Estimated by a model fitted to DFT

Calculations on Cd (10-10)/CoF2 (101) with ML-predicted r2SCAN+rVV10 (remark: this method failed a lab check: work of separation) yield an interface separation energy of 0.66 J/m². With ML-predicted r2SCAN+rVV10, we obtain for TaB2 (10-12)/Co2Si (100) an interface separation energy of 5.26 J/m². Calculations on Co2MnGa (100)/SrS2 (112) with ML-predicted r2SCAN+rVV10 (remark: this method failed a lab check: work of separation) yield an interface separation energy of 2.09 J/m². Calculations on Hf2Ge (112)/NiSi2 (110) with ML-predicted r2SCAN+rVV10 yield an interface separation energy of 3.07 J/m². With ML-predicted r2SCAN+rVV10, we obtain for SrGa4 (101)/tetragonal YSi2 (001) an interface separation energy of 1.68 J/m². With ML-predicted r2SCAN+rVV10, we obtain for Bi2Ru2O7 (111)/FeRh (111) an interface separation energy of 2.99 J/m². With ML-predicted r2SCAN+rVV10, we obtain for Fd-3m ZrMo2(110) on Cmcm La3TaO7(001) (remark: this method failed a lab check: work of separation) an interface separation energy of 2.35 J/m². With ML-predicted r2SCAN+rVV10, we obtain for the Li-terminated γ-LiAlO2-structured LiAlO2 (101)–Rh (111) interface (remark: this method failed a lab check: a work of adhesion's change between two substrates) a work of interfacial separation per unit area of 0.8 J/m². Calculations on Li3PO4 (100)/NaRhO2 (10-14) with ML-predicted r2SCAN+rVV10 yield an interface separation energy of 0.88 J/m². Calculations on CeO2 (111)/CaI2 (0001) with ML-predicted r2SCAN+rVV10 yield an interface separation energy of 0.24 J/m². With ML-predicted r2SCAN+rVV10, we obtain for the delafossite-structured PdCoO2 (01−11)–W (110) interface (remark: this method has passed no lab check, and failed one on pairs that react) a work of interfacial separation per unit area of 3.7 J/m². Calculations on CuRhO2 (10-14)/Ca3SiO (001) with ML-predicted r2SCAN+rVV10 yield an interface separation energy of 3.34 J/m². With ML-predicted r2SCAN+rVV10, we obtain for Pt2B (0001)/ZrSi2 (010) an interface separation energy of 4.13 J/m². With ML-predicted r2SCAN+rVV10, we obtain for ZrSi (111)/NbSi2 (0001) an interface separation energy of 3.15 J/m². With ML-predicted r2SCAN+rVV10, we obtain for VP (10-10)/TiRu (110) an interface separation energy of 3.81 J/m². Calculations on Ag3PO4 (110)/SrHfO3 (001) with ML-predicted r2SCAN+rVV10 yield an interface separation energy of 1.52 J/m². With ML-predicted r2SCAN+rVV10, we obtain for Cu3Au (110)/HfN (100) an interface separation energy of 2.35 J/m². Calculations on BaF2 (111)/NaCl (100) with ML-predicted r2SCAN+rVV10 yield an interface separation energy of 0.44 J/m². Calculations on Au (111)/IrSi (011) with ML-predicted r2SCAN+rVV10 yield an interface separation energy of 2.49 J/m². With ML-predicted r2SCAN+rVV10, we obtain for BaSe (100)/MgSc2S4 (100) an interface separation energy of 0.42 J/m². With ML-predicted r2SCAN+rVV10, we obtain for P-3m1 PtTe2(0001) on I4/mmm In(101) an interface separation energy of 0.62 J/m². With ML-predicted r2SCAN+rVV10, we obtain for P4/mmm CoPt(100) on Cmce Ga(111) an interface separation energy of 3.79 J/m². Calculations on Cu3AsS4 (110)/AlN (10-10) with ML-predicted r2SCAN+rVV10 yield an interface separation energy of 0.94 J/m². With ML-predicted r2SCAN+rVV10, we obtain for P-3m1 Sc2C(01-11) on R-3m YOF(0001) (remark: this method failed a lab check: work of separation) an interface separation energy of 0.99 J/m². Calculations on AgScSe2 (10-10)/GaAs (111)B with ML-predicted r2SCAN+rVV10 yield an interface separation energy of 0.64 J/m². With ML-predicted r2SCAN+rVV10, we obtain for C2/m TaSb2(10-1) on P42/nmc HfO2(001) (remark: this method failed a lab check: work of separation) an interface separation energy of 0.4 J/m². With ML-predicted r2SCAN+rVV10, we obtain for TaNi3 (100)/NbGe2 (10-10) an interface separation energy of 3.68 J/m². Calculations on hexagonal CdS (0001)B/GaAs (111)B with ML-predicted r2SCAN+rVV10 yield an interface separation energy of 1.08 J/m². With ML-predicted r2SCAN+rVV10, we obtain for Cmcm NbB(001) on P-3m1 BaMg2P2(10-11) (remark: this method failed a lab check: work of separation) an interface separation energy of 1.99 J/m². Calculations on Zr (10-10)/AuSn4 (010) with ML-predicted r2SCAN+rVV10 yield an interface separation energy of 2.75 J/m². Calculations on W5Si3 (100)/Ni (100) with ML-predicted r2SCAN+rVV10 yield an interface separation energy of 3.39 J/m². Calculations on Pd (100)/Y3Ge5 (011) with ML-predicted r2SCAN+rVV10 yield an interface separation energy of 3.81 J/m².